Task: estimate the ML-r2SCAN+rVV10 result for trigonal PSbSn (space group P3m1).
Answer: absorption cross section per unit volume of a small sphere in water from 400 to 700 nm 8.66 μm²/μm³

Q: What does ML-r2SCAN+rVV10 give for tetragonal Ag<sub>3</sub>PTe<sub>4</sub> (space group I-42m)?
A: The absorption cross section per unit volume of a small sphere in water from 400 to 700 nm is 9.2 μm²/μm³.

Q: What does ML-DFT-r2SCAN give for hexagonal AlCaPb (space group P6<sub>3</sub>/mmc)?
A: The absorption cross section per unit volume of a small sphere in water from 400 to 700 nm is 10.4 μm²/μm³.

Q: What does ML-DFT-r2SCAN give for tetragonal Ba<sub>6</sub>Pd<sub>3</sub>Pt<sub>2</sub>Zn<sub>3</sub> (space group P-42<sub>1</sub>m)?
A: The absorption cross section per unit volume of a small sphere in water from 400 to 700 nm is 22.7 μm²/μm³.

Q: What does ML-DFT-r2SCAN give for cubic In<sub>2</sub>IrRhSc<sub>8</sub> (space group F-43m)?
A: The absorption cross section per unit volume of a small sphere in water from 400 to 700 nm is 15.4 μm²/μm³.

Q: What does ML-DFT-r2SCAN give for hexagonal Ge<sub>6</sub>Hf<sub>2</sub>Ir<sub>3</sub>Ti<sub>4</sub> (space group P-6m2)?
A: The absorption cross section per unit volume of a small sphere in water from 400 to 700 nm is 11.3 μm²/μm³.

Task: estimate the ML-DFT-r2SCAN result for cubic CuHg<sub>2</sub>Tl (space group F-43m).
Answer: absorption cross section per unit volume of a small sphere in water from 400 to 700 nm 10.6 μm²/μm³

Task: estimate the ML-DFT-r2SCAN result for rhombohedral Au<sub>2</sub>InMg<sub>4</sub> (space group R-3m).
Answer: absorption cross section per unit volume of a small sphere in water from 400 to 700 nm 12.2 μm²/μm³

Task: estimate the ML-DFT-r2SCAN result for Ba3Y2Mn (space group P4/mmm).
Answer: absorption cross section per unit volume of a small sphere in water from 400 to 700 nm 30.1 μm²/μm³

Q: What does ML-DFT-r2SCAN give for Mn3W (space group Cmcm)?
A: The absorption cross section per unit volume of a small sphere in water from 400 to 700 nm is 10.8 μm²/μm³.

Q: What does ML-DFT-r2SCAN give for tetragonal AlGa<sub>4</sub>Ru<sub>3</sub>Y<sub>2</sub> (space group P-4m2)?
A: The absorption cross section per unit volume of a small sphere in water from 400 to 700 nm is 18.2 μm²/μm³.

Q: What does ML-DFT-r2SCAN give for orthorhombic AgBa<sub>2</sub>Zn (space group Amm2)?
A: The absorption cross section per unit volume of a small sphere in water from 400 to 700 nm is 41.5 μm²/μm³.

Q: What does ML-DFT-r2SCAN give for tetragonal Ca<sub>2</sub>GeRu<sub>2</sub>Si (space group P4mm)?
A: The absorption cross section per unit volume of a small sphere in water from 400 to 700 nm is 16.7 μm²/μm³.

Q: What does ML-DFT-r2SCAN give for NiPd4Cu (space group P4/mmm)?
A: The absorption cross section per unit volume of a small sphere in water from 400 to 700 nm is 17.3 μm²/μm³.

Q: What does ML-DFT-r2SCAN give for tetragonal AgCuPdSn<sub>8</sub>Zn (space group I4<sub>1</sub>/amd)?
A: The absorption cross section per unit volume of a small sphere in water from 400 to 700 nm is 9.2 μm²/μm³.

Q: What does ML-DFT-r2SCAN give for trigonal La<sub>2</sub>NiPt<sub>3</sub>Tl<sub>4</sub> (space group P312)?
A: The absorption cross section per unit volume of a small sphere in water from 400 to 700 nm is 17.9 μm²/μm³.

Q: What does ML-DFT-r2SCAN give for orthorhombic PdPt<sub>3</sub>Sc<sub>4</sub> (space group Pmmm)?
A: The absorption cross section per unit volume of a small sphere in water from 400 to 700 nm is 32.3 μm²/μm³.

Q: What does ML-DFT-r2SCAN give for La2RuPd3As4 (space group P-4m2)?
A: The absorption cross section per unit volume of a small sphere in water from 400 to 700 nm is 16.7 μm²/μm³.

Q: What does ML-DFT-r2SCAN give for orthorhombic IrNb<sub>2</sub>Rh<sub>5</sub> (space group Pbam)?
A: The absorption cross section per unit volume of a small sphere in water from 400 to 700 nm is 5.88 μm²/μm³.

Q: What does ML-DFT-r2SCAN give for Hf2Rh9Al (space group P4/mmm)?
A: The absorption cross section per unit volume of a small sphere in water from 400 to 700 nm is 12.9 μm²/μm³.

Task: estimate the ML-DFT-r2SCAN result for Ca2GaCu2 (space group Immm).
Answer: absorption cross section per unit volume of a small sphere in water from 400 to 700 nm 31.3 μm²/μm³

Task: estimate the ML-DFT-r2SCAN result for orthorhombic Ag<sub>3</sub>Au<sub>2</sub>La<sub>2</sub> (space group Cmcm).
Answer: absorption cross section per unit volume of a small sphere in water from 400 to 700 nm 27.5 μm²/μm³

Task: estimate the ML-DFT-r2SCAN result for orthorhombic Ga<sub>3</sub>OZn (space group Cmcm).
Answer: absorption cross section per unit volume of a small sphere in water from 400 to 700 nm 9.7 μm²/μm³

Task: estimate the ML-DFT-r2SCAN result for tetragonal Ag<sub>9</sub>Au<sub>5</sub>Ba<sub>7</sub>Ge<sub>7</sub>Pt<sub>8</sub> (space group P4/nmm).
Answer: absorption cross section per unit volume of a small sphere in water from 400 to 700 nm 22.9 μm²/μm³